Within ML-r2SCAN shifted to the HSE06 gap, Ga2Li3O6Sc in Pbam is found to have an onset of direct absorption at 1 per μm of 5.9 eV.